LaReO7C (Iba2) by ML-r2SCAN+rVV10 -> conduction-band effective mass 5.3 m_e
amorphous hafnium silicon oxide (Hf0.96Si0.04O2) by ML-r²SCAN (remark: a learned potential made the glass) -> DC dielectric constant 18.5
CuBeMnSrSe4 (I-4) by ML-r2SCAN+rVV10 (remark: without LO-TO splitting) -> highest Γ-point phonon frequency 443 cm⁻¹
tetragonal CuAlSe2 (110) grown on cubic ZrOS (110) by ML-r2SCAN+rVV10 (remark: this method failed a lab check) -> interface separation energy 1.14 J/m²
a-Nb–Ge–H (75 at.% Nb, 7 at.% Ge and 18 at.% H, ρ = 2.381 g/cm³) by ML-r2SCAN+rVV10 (remark: a learned potential made the glass) -> Young's modulus (Y) 146 GPa
GaCd2Pt3 (R-3m) by ML-r²SCAN -> B0 157 GPa
interface of Sr0.5Pb0.5Sn0.75Ti0.25O3 with KTaxNb1−xO3 (x = 0.5) grown on BaSn0.25Ti0.75O3(001) by an ML model of a dielectric-dependent hybrid+SOC (remark: this method failed a lab check) -> CBO (KTa0.5Nb0.5O3 relative to Sr0.5Pb0.5Sn0.75Ti0.25O3) -1.34 eV
Ga2Ba3Se6 (C2/c) by ML-HSE06 -> estimated energy band gap 2.99 eV
Y2SrSe4 (Cmcm) by ML-r2SCAN+rVV10 -> hole effective mass 0.88 m_e
Ta5N3(11-21) surface (P-3c1) by ML-r²SCAN -> ΔE_ads(NH3) at the r²SCAN level -1.44 eV
PtNi4Fe3 (Pmma) by ML-r²SCAN -> plasma frequency ωp 5.25 eV
Cu4ThCsSi4 (P4/mmm) by ML-r²SCAN -> B0 66 GPa
amorphous Si63Al37 oxynitride with 70% N by ML-r2SCAN with HSE06's shift (remark: a learned potential made the glass; this method failed a lab check) -> estimated optical band gap (Tauc) 4.81 eV
RuPd3Cu4FeTi2 (P4/mmm) by ML-r²SCAN -> bulk resistivity at room temperature 22.5 μΩ cm
a-As–Sb–Se (10 at.% As, 24 at.% Sb and 66 at.% Se) by ML-r2SCAN+D3 (remark: a learned potential made the glass) -> energy of formation per atom -0.09 eV atom⁻¹
InGe2As (I-42d) by ML-r2SCAN+rVV10 -> E_f -0.05 eV atom⁻¹
Ta5Ge2B(100) surface (I4/mcm) by ML-r²SCAN -> vacuum work function 4.25 eV
Ti16Sn15MoSi31N (P1) by ML-r²SCAN -> modulus of rigidity 74 GPa
MnCu2TeS4 (R-3m) by ML-r2SCAN+rVV10 -> E_f -0.32 eV atom⁻¹
In3PO4 (P63), Ni_In by ML-DD-RSH-CAM (remark: further charges may be stable) -> (1−/0) defect level above the top of the valence band 1.22 eV
a-SiO2/a-HfO2 interface with Ti–Lu oxide interlayer (cation ratio 75:25) by ML-r²SCAN (remark: a learned potential made the glass; this method failed a lab check; the HfO2 is largely crystalline) -> threshold voltage shift -0.063 V
amorphous zinc aluminum oxide (Al/(Zn+Al) = 0.24) by ML-r2SCAN+rVV10 (remark: a learned potential made the glass) -> Young's modulus (Y) 95 GPa
C12H10Co2O16(010) surface (P-1), from the bulk band edges by ML-HSE06 -> ionisation energy 6.53 eV
Zn (10-10) contact to 1L Bi2Se3 by ML-r2SCAN+rVV10 with HSE06 band edges (remark: this method failed a lab check) -> n-type Schottky barrier height -0.78 eV
CdS(11-20) surface (R3m), from the bulk band edges by ML-r2SCAN+rVV10 -> ionisation energy 6.32 eV
D0a TaNi3 (010) grown on orthorhombic BiTi8O7 (010) by ML-r2SCAN+rVV10 (remark: this method failed a lab check) -> interface separation energy 3.34 J/m²
PbOHBr (C2/m) by ML-r²SCAN (remark: without LO-TO splitting) -> highest Γ-point phonon frequency 3730 cm⁻¹
ZnGeAs2(001) surface (I-42d), from the bulk band edges by ML-r²SCAN -> ionisation energy 5.09 eV
Y2CZr (I-42m) by ML-r²SCAN -> plasma frequency ωp 1.88 eV
WNb2TiRa2O12 (P1) by ML-HSE06 -> estimated energy band gap 4.20 eV
NbAl3 on top of ZnSe (001) by ML-r²SCAN -> γ_int 1.00 J/m²
Cu2Ta2K2TeS7 (P21/m) by ML-r2SCAN+rVV10 -> estimated energy band gap 1.08 eV